Estimated by a model fitted to DFT

Compound  Symmetry  Case  Functional  Remark  Result
Si  Fd-3m  B hopping via vacancies, diamond-cubic, on Si's site, paired with a vacancy of Si, charge +1  estimated HSE06  -  diffusion barrier 2.21 eV
α-quartz SiO2  -  single C atom replacing O in the first coordination shell of Ba on the Si sublattice  surrogate HSE06  shallow levels aren't counted  thermodynamic 0/-1 level above the valence band 4.36 eV